Machine-learning estimates, not calculations

rock-salt MgO, Sn at a site normally held by Mg immediately neighbouring the Be-on-Mg substitution by ML-predicted HSE06 => binding energy associated with Be_Mg(0) + Sn_Mg(+2) → Be_Mg–Sn_Mg(+2) 0.42 eV
zinc-blende GaAs, mobile interstitial Pd [0] by ML-estimated r2SCAN => energy barrier for diffusion (excluding formation) 0.38 eV
La2O3 (space group P-3m1), Cl migration by the interstitial mechanism, hexagonal, charge +1 by ML-estimated r2SCAN => kinetic barrier to long-range diffusion 1.21 eV
ZnO (space group P63mc), interstitial nickel diffusion, wurtzite, charge 0 by ML-r2SCAN => migration barrier 0.76 eV
silicon, nearest-neighbour configuration of Ag occupying one Si site and the Li interstitial by surrogate HSE06 (remark: shallow levels aren't counted) => 0/-1 ionization level above the VBM 0.77 eV
wurtzite AlN, Mo on Al's site next to O on N's site by ML-estimated HSE06 => energy gain upon Mo_Al(0) + O_N(+1) → Mo_Al–O_N(+1) 0.42 eV
monoclinic HfO2 (space group P21/c), nearest-neighbour pair of the Br-on-O substitution and substitutional Sn on the Hf site by ML-HSE06 => pair binding energy for a Fermi level at mid-gap 0.46 eV
C54 TiSi2, vacancy-mediated Nb_Si (V_Si partner) by ML-r2SCAN => kinetic barrier to long-range diffusion 1.62 eV
bcc Nb, Nb-site Au with an adjacent Nb vacancy by surrogate r2SCAN => long-range migration barrier 1.24 eV
Hf0.5Zr0.5O2 in hafnia's polar orthorhombic form, with Hf and Zr in alternate (001) planes, Na on Hf's site next to Ti on Hf's site by ML-HSE06 => binding energy for Na_Hf(-3) + Ti_Hf(0) → Na_Hf–Ti_Hf(-3) 0.36 eV
bcc Mo, B_Mo bound to a nearest-neighbour Mo vacancy by surrogate r2SCAN => migration barrier 1.41 eV
beta-Si3N4, O_i interstitial beside lanthanum replacing a silicon atom by ML-predicted HSE06 => binding energy of the pair in charge state -2 0.33 eV